According to ML-HSE06 with spin–orbit coupling, In0.875Ga0.125As0.625P0.375/Si0.03125Ge0.96875 on GaAs(001) has a predicted band gap of In$_{0.875}$Ga$_{0.125}$As$_{0.625}$P$_{0.375}$ of 0.77 eV.
According to ML-HSE06 with spin–orbit coupling, an In$_{0.0625}$Al$_{0.6875}$Ga$_{0.25}$As/In$_{0.5}$Ga$_{0.5}$As$_{0.9375}$P$_{0.0625}$ heterostructure, (001) orientation, at the in-plane lattice constant of GaAs has a predicted band gap of In$_{0.0625}$Al$_{0.6875}$Ga$_{0.25}$As of 1.92 eV.
According to ML-HSE06 with spin–orbit coupling, an In$_{0.375}$Al$_{0.5625}$Ga$_{0.0625}$As$_{0.25}$Sb$_{0.75}$/indium arsenide heterostructure, (001) orientation, at the in-plane lattice constant of GaSb has a predicted band gap of In$_{0.375}$Al$_{0.5625}$Ga$_{0.0625}$As$_{0.25}$Sb$_{0.75}$ of 1.09 eV.
At the ML-HSE06 with spin–orbit coupling level, an AlAs$_{1-x}$Sb$_x$ (x = 0.125)/Si$_{1-x}$Ge$_x$ (x = 0.53125) heterostructure, (110) orientation, at the in-plane lattice constant of GaAs shows a predicted band gap of AlAs$_{0.875}$Sb$_{0.125}$ of 1.55 eV.
At the ML-HSE06 with spin–orbit coupling level, a ZnS$_{1-x}$Se$_x$ (x = 0.8125)/gallium arsenide heterostructure, (001) orientation, at the in-plane lattice constant of GaAs shows a predicted band gap of ZnS$_{0.1875}$Se$_{0.8125}$ of 2.39 eV.
According to ML-HSE06 with spin–orbit coupling, an In$_{0.5}$Al$_{0.375}$Ga$_{0.125}$P/AlAs$_{1-x}$P$_x$ (x = 0.5) heterostructure, (110) orientation, at the in-plane lattice constant of GaP has a predicted band gap of In$_{0.5}$Al$_{0.375}$Ga$_{0.125}$P of 1.37 eV.
According to ML-HSE06 with spin–orbit coupling, In0.1875Ga0.8125P0.8125Sb0.1875/GaAs0.375P0.625 on Si(110) has a predicted band gap of In$_{0.1875}$Ga$_{0.8125}$P$_{0.8125}$Sb$_{0.1875}$ of 0.88 eV.
According to ML-HSE06 with spin–orbit coupling, an Al$_{0.9375}$Ga$_{0.0625}$As$_{0.6875}$P$_{0.3125}$/In$_x$Ga$_{1-x}$P (x = 0.875) heterostructure, (001) orientation, at the in-plane lattice constant of GaAs has a predicted band gap of Al$_{0.9375}$Ga$_{0.0625}$As$_{0.6875}$P$_{0.3125}$ of 1.92 eV.
According to ML-HSE06 with spin–orbit coupling, a Zn$_x$Mg$_{1-x}$Se (x = 0.8125)/GaP$_{1-x}$Sb$_x$ (x = 0.3125) heterostructure, (001) orientation, at the in-plane lattice constant of ZnTe has a predicted band gap of Zn$_{0.8125}$Mg$_{0.1875}$Se of 1.79 eV.
According to ML-HSE06 with spin–orbit coupling, an In$_x$Ga$_{1-x}$As (x = 0.1875)/gallium arsenide heterostructure, (110) orientation, at the in-plane lattice constant of GaAs has a predicted band gap of In$_{0.1875}$Ga$_{0.8125}$As of 1.06 eV.
According to ML-HSE06 with spin–orbit coupling, In0.25Ga0.75As/Al0.5625Ga0.4375As on In0.375Al0.625As(001) has a predicted band gap of In$_{0.25}$Ga$_{0.75}$As of 0.73 eV.
According to ML-HSE06 with spin–orbit coupling, an Al$_{0.75}$Ga$_{0.25}$As$_{0.5625}$Sb$_{0.4375}$/Si$_{1-x}$Ge$_x$ (x = 0.0625) heterostructure, (110) orientation, at the in-plane lattice constant of Ge has a predicted band gap of Al$_{0.75}$Ga$_{0.25}$As$_{0.5625}$Sb$_{0.4375}$ of 0.90 eV.
According to ML-HSE06 with spin–orbit coupling, a zinc selenide/In$_{0.4375}$Al$_{0.4375}$Ga$_{0.125}$P heterostructure, (110) orientation, at the in-plane lattice constant of Ge has a predicted band gap of ZnSe of 2.34 eV.
At the ML-HSE06 with spin–orbit coupling level, an In$_x$Ga$_{1-x}$Sb (x = 0.125)/Hg$_{0.1875}$Mg$_{0.8125}$S$_{0.4375}$Te$_{0.5625}$ heterostructure, (001) orientation, at the in-plane lattice constant of InP shows a predicted band gap of In$_{0.125}$Ga$_{0.875}$Sb of 0.505 eV.
At the ML-HSE06 with spin–orbit coupling level, a Hg$_{0.625}$Zn$_{0.3125}$Mg$_{0.0625}$Te/cadmium telluride heterostructure, (110) orientation, at the in-plane lattice constant of CdTe shows a predicted band gap of Hg$_{0.625}$Zn$_{0.3125}$Mg$_{0.0625}$Te of 0.284 eV.
At the ML-HSE06 with spin–orbit coupling level, an In$_x$Ga$_{1-x}$As (x = 0.9375)/aluminum arsenide heterostructure, (001) orientation, at the in-plane lattice constant of GaAs shows a predicted band gap of In$_{0.9375}$Ga$_{0.0625}$As of 0.351 eV.
At the ML-HSE06 with spin–orbit coupling level, Hg0.4375Zn0.25Cd0.3125Se/GaSb on GaSb(110) shows a predicted band gap of Hg$_{0.4375}$Zn$_{0.25}$Cd$_{0.3125}$Se of 0.62 eV.
According to ML-HSE06 with spin–orbit coupling, a Zn$_x$Cd$_{1-x}$Se (x = 0.5625)/Zn$_x$Mg$_{1-x}$Se (x = 0.4375) heterostructure, (001) orientation, at the in-plane lattice constant of ZnSe$_{0.375}$Te$_{0.625}$ has a predicted band gap of Zn$_{0.5625}$Cd$_{0.4375}$Se of 1.75 eV.
At the ML-HSE06 with spin–orbit coupling level, an InP$_{1-x}$Sb$_x$ (x = 0.125)/aluminum arsenide heterostructure, (110) orientation, at the in-plane lattice constant of InP shows a predicted band gap of InP$_{0.875}$Sb$_{0.125}$ of 0.95 eV.
According to ML-HSE06 with spin–orbit coupling, an In$_x$Al$_{1-x}$As (x = 0.5625)/In$_{0.5}$Al$_{0.125}$Ga$_{0.375}$As heterostructure, (001) orientation, at the in-plane lattice constant of InP has a predicted band gap of In$_{0.5625}$Al$_{0.4375}$As of 1.29 eV.
At the ML-HSE06 with spin–orbit coupling level, an In$_{0.25}$Al$_{0.3125}$Ga$_{0.4375}$As$_{0.6875}$Sb$_{0.3125}$/In$_{0.4375}$Ga$_{0.5625}$As$_{0.5625}$P$_{0.4375}$ heterostructure, (001) orientation, at the in-plane lattice constant of InP shows a predicted band gap of In$_{0.25}$Al$_{0.3125}$Ga$_{0.4375}$As$_{0.6875}$Sb$_{0.3125}$ of 0.99 eV.
At the ML-HSE06 with spin–orbit coupling level, an AlP$_{1-x}$Sb$_x$ (x = 0.125)/magnesium sulfide heterostructure, (001) orientation, at the in-plane lattice constant of GaAs shows a predicted band gap of AlP$_{0.875}$Sb$_{0.125}$ of 1.65 eV.
According to ML-HSE06 with spin–orbit coupling, an aluminum antimonide/In$_{0.6875}$Ga$_{0.3125}$As$_{0.5}$P$_{0.5}$ heterostructure, (001) orientation, at the in-plane lattice constant of AlAs$_{0.9375}$P$_{0.0625}$ has a predicted band gap of AlSb of 0.65 eV.
According to ML-HSE06 with spin–orbit coupling, an In$_x$Ga$_{1-x}$As (x = 0.4375)/In$_{0.3125}$Al$_{0.6875}$As$_{0.875}$Sb$_{0.125}$ heterostructure, (001) orientation, at the in-plane lattice constant of In$_{0.375}$Al$_{0.625}$As has a predicted band gap of In$_{0.4375}$Ga$_{0.5625}$As of 0.71 eV.